Task: estimate the ML-r²SCAN result for MnFe4Co3Ge6B2 (P1).
Answer: single-crystal elastic constant C11 262 GPa

Task: estimate the ML-r²SCAN result for Ca2Ni3PtGe4 (Cmc21).
Answer: single-crystal elastic constant C11 174 GPa

Task: estimate the ML-r²SCAN result for Ga$_4$Ir$_3$NiCa$_2$ (P$\bar{4}$m2, no. 115).
Answer: single-crystal elastic constant C11 162 GPa

Q: What does ML-r²SCAN give for Ba3SrTi2MnGa2Ir2 (I-4)?
A: The single-crystal elastic constant C11 is 76 GPa.

Q: What does ML-r²SCAN+U give for PbNi2As2O8 (I41cd)?
A: The single-crystal elastic constant C11 is 172 GPa.

Task: estimate the ML-r²SCAN result for TiTaIn6 (P4/mmm).
Answer: single-crystal elastic constant C11 152 GPa

Q: What does ML-r²SCAN give for Zr$_3$Mg$_3$Si$_8$ (F$\bar{4}$3m, no. 216)?
A: The single-crystal elastic constant C11 is 174 GPa.

Task: estimate the ML-r²SCAN result for Au$_3$CoTi$_4$ (P4mm, no. 99).
Answer: single-crystal elastic constant C11 203 GPa

Q: What does ML-r²SCAN+U give for Ni$_3$BiLi$_2$O$_8$ (P4$_3$32, no. 212)?
A: The single-crystal elastic constant C11 is 191 GPa.

Task: estimate the ML-r²SCAN+rVV10 result for Bi4Sb3Te (P-3m1).
Answer: single-crystal elastic constant C11 75 GPa

Q: What does ML-r²SCAN+rVV10 give for Bi$_2$Sc$_3$LaP (Pmmm, no. 47)?
A: The single-crystal elastic constant C11 is 130 GPa.

Task: estimate the ML-r²SCAN result for Zr4CoC2 (Cmcm).
Answer: single-crystal elastic constant C11 313 GPa